ML estimates for known or invented materials (not first-principles results).

## HfSiS/monolayer WSSe (S side down) junction
ML-r²SCAN+rVV10 with HSE06 band edges results
remark: this method failed a lab check
n-type barrier height: 0.8 eV

## BeAl4Ga2Co2O12 (P312)
ML-r²SCAN+U results
elastic shear modulus: 110 GPa

## Mn (Im-3m), Ag at infinite dilution
ML-r2SCAN results
enthalpy of dissolution of the solute from its elemental form: 0.7 eV

## MnAl(001)/BaAu2O4(100) interface
ML-r²SCAN+rVV10 results
remark: this method failed a lab check
interfacial work of separation: 5.3 J m⁻²

## Mg4BeSi6C4O25 (Ccc2)
ML-r²SCAN, quasi-harmonic to first order results
average linear CTE at 300 K (r2SCAN): 2 ppm/K

## amorphous Ge7Sb10Te77Se6
ML-r²SCAN with HSE06's shift results
remark: a learned potential made the glass; this method failed a lab check
predicted E_Tauc: 0.6 eV

## Ti5Ge4 (Pnma)
ML-PBEsol results
ρ(300 K): 106 micro-ohm cm

## a-Si95Ti5 (ρ = 2.267 g/cm³)
ML-r2SCAN results
remark: a learned potential made the glass
dielectric constant κ (static): 17